Estimates for ideal, clean interfaces

orthorhombic CaAg (010) on a rhombohedral RbHoSe₂ (112̄0) substrate was studied in surrogate r2SCAN+rVV10 (remark: this method failed a lab check: work of separation), where its work of separation (WoS) equals 0.96 J/m2. a Cr (110)/PdCoO₂ (011̄2) stack was studied in surrogate r2SCAN+rVV10 (remark: this method has passed no lab check, and failed one on pairs that react), where its interfacial cleavage energy equals 3.55 J/m2. Within surrogate r2SCAN+rVV10, cubic Mo₃Si (110) on a rhombohedral RbHoSe₂ (101̄1) substrate (remark: this method failed a lab check: work of separation) is found to have a work of separation (WoS) of 1.57 J/m2. tetragonal VNi₃ (101) on a cubic Ir (111) substrate was studied in surrogate r2SCAN+rVV10, where its work of separation (WoS) equals 5.56 J/m2. Within surrogate r2SCAN+rVV10, cubic MgAg (100) on a Ruddlesden-Popper Ca₃Ti₂O₇ (100) substrate (remark: this method failed a lab check: work of separation) is found to have a work of separation (WoS) of 1.21 J/m2. Within surrogate r2SCAN+rVV10, pyrochlore Bi₂Ir₂O₇ (100) on a tetragonal Zr₃GeO₈ (001) substrate (remark: this method failed a lab check: work of separation) is found to have a work of separation (WoS) of 1.47 J/m2. Immm Nb3B4(001) on Pm-3m LaSn3(110) was studied in surrogate r2SCAN+rVV10, where its work of separation (WoS) equals 2.92 J/m2. hexagonal Mg (0001) on an α-W (111) substrate was studied in surrogate r2SCAN+rVV10, where its work of separation (WoS) equals 2.85 J/m2. Within surrogate r2SCAN+rVV10, Pm-3m FeNi3(100) on P63/mmc Mg(0001) is found to have a work of separation (WoS) of 3 J/m2. monoclinic V₂O₅ (001) on a post-perovskite CaPtO₃ (010) substrate was studied in surrogate r2SCAN+rVV10, where its work of separation (WoS) equals 1.84 J/m2. Within surrogate r2SCAN+rVV10, cubic Nb₃Al₂C (100) on a tetragonal AgYTe₂ (100) substrate (remark: this method failed a lab check: work of separation) is found to have a work of separation (WoS) of 1.76 J/m2. Within surrogate r2SCAN+rVV10, cubic antiperovskite Ca₃PN (100) on a cubic InSb (100) substrate is found to have a work of separation (WoS) of 1.17 J/m2. cubic Ir (111) on a tetragonal AgLaOS (102) substrate was studied in surrogate r2SCAN+rVV10 (remark: this method failed a lab check: work of separation), where its work of separation (WoS) equals 1.79 J/m2. C40 NbGe₂ (101̄0) on an orthorhombic Fe₃C (010) substrate was studied in surrogate r2SCAN+rVV10, where its work of separation (WoS) equals 3.72 J/m2. Within surrogate r2SCAN+rVV10, P63/mmc Ru(10-10) on P63/mmc Ta2GaC(0001) is found to have a work of separation (WoS) of 6.31 J/m2. marcasite-type NiSb₂ (101) on a tetragonal MnAl (001) substrate was studied in surrogate r2SCAN+rVV10, where its work of separation (WoS) equals 2.45 J/m2. Within surrogate r2SCAN+rVV10, cubic BN (100) on a rhombohedral Bi₂Te₂Se (0001) substrate is found to have a work of separation (WoS) of 0.41 J/m2. Within surrogate r2SCAN+rVV10, bcc Nb (110) on an orthorhombic Sr₂PdO₃ (001) substrate (remark: this method failed a lab check: work of separation) is found to have a work of separation (WoS) of 1.75 J/m2. Within surrogate r2SCAN+rVV10, rhombohedral Ti₅Al₂C₃ (0001) on a B1 NaI (100) substrate (remark: this method failed a lab check: work of separation) is found to have a work of separation (WoS) of 0.8 J/m2. Within surrogate r2SCAN+rVV10, a Sr (111)/YPO₄ (100) stack (remark: this method failed a lab check: a work of adhesion's change between two substrates) is found to have an interfacial cleavage energy of 0.98 J/m2. Within surrogate r2SCAN+rVV10, tetragonal HfO₂ (001) on a tetragonal PbClF (001) substrate is found to have a work of separation (WoS) of 0.33 J/m2. tetragonal MnIr (112) on a cubic MgAu (110) substrate was studied in surrogate r2SCAN+rVV10, where its work of separation (WoS) equals 2.96 J/m2. delafossite PtCoO₂ (0001) on a rhombohedral Sr₃P₂O₈ (011̄2) substrate was studied in surrogate r2SCAN+rVV10 (remark: this method failed a lab check: work of separation), where its work of separation (WoS) equals 1.6 J/m2. P6422 TaSi2(10-11) on Fm-3m Pb(100) was studied in surrogate r2SCAN+rVV10, where its work of separation (WoS) equals 1.54 J/m2. Within surrogate r2SCAN+rVV10, rhombohedral Ti₅Al₂C₃ (0001) on a cubic GeTe (111) substrate (remark: this method failed a lab check: work of separation) is found to have a work of separation (WoS) of 3 J/m2. Within surrogate r2SCAN+rVV10, bcc Cr (111) on a bcc Cs (111) substrate is found to have a work of separation (WoS) of 0.57 J/m2. Within surrogate r2SCAN+rVV10, cubic TiIr₃ (111) on a hexagonal Zn (0001) substrate is found to have a work of separation (WoS) of 3.25 J/m2. Within surrogate r2SCAN+rVV10, Pnma MoO3(100) on R-3m Bi2Te2Se(0001) is found to have a work of separation (WoS) of 0.25 J/m2. F-43m LiAlSi(110) on I-42d ZnSnAs2(101) was studied in surrogate r2SCAN+rVV10, where its work of separation (WoS) equals 1.05 J/m2. B2 TiTc (100) on a λ-NdBO₃ (101) substrate was studied in surrogate r2SCAN+rVV10 (remark: this method failed a lab check: work of separation), where its work of separation (WoS) equals 1.28 J/m2. Within surrogate r2SCAN+rVV10, cubic SrMg (100) on a hexagonal LaSeF (101̄4) substrate (remark: this method failed a lab check: work of separation) is found to have a work of separation (WoS) of 1.28 J/m2. cubic GeTe (100) on a scheelite-type HfGeO₄ (001) substrate was studied in surrogate r2SCAN+rVV10, where its work of separation (WoS) equals 0.26 J/m2.